Calculated results with some random noise added

4H-SiC [P63mc], nearest-neighbor Al_Si–V_Si pair
functional: approximate hybrid DFT (HSE06)
remark: Al_Si–v_Si(-4) may not be converged; Al_Si–v_Si can rearrange into a lower defect; v_Si can rearrange into a lower defect
binding energy of the complex for (Al_Si-V_Si)[4-] formed from Al_Si[-] + V_Si[3-] (positive if bound): -1.09 eV

monoclinic HfO2 [P21/c], nearest-neighbor Al_Hf–Si_Hf pair
functional: approximate hybrid DFT (HSE06)
remark: some electrons of Al_Hf–Si_Hf(-3) may be the host's own; some electrons of Si_Hf(-2) may be the host's own
binding energy of the complex for (Al_Hf-Si_Hf)[3-] formed from Al_Hf[-] + Si_Hf[2-] (positive if bound): -0.14 eV

AlN, nearest-neighbor Zr_Al–Zr_Al pair
functional: approximate hybrid DFT (HSE06)
binding energy of the complex for E_F at the CBM (positive if bound): 1.21 eV

Si, nearest-neighbor B_Si–Ge_Si pair
functional: approximate hybrid DFT (HSE06)
binding energy of the complex for E_F at midgap (positive if bound): -0.04 eV

corundum (Al2O3), nearest-neighbor La_Al–Zr_Al pair
functional: approximate hybrid DFT (HSE06)
binding energy of the complex for (La_Al-Zr_Al)[+] formed from La_Al[0] + Zr_Al[+] (positive if bound): 0.23 eV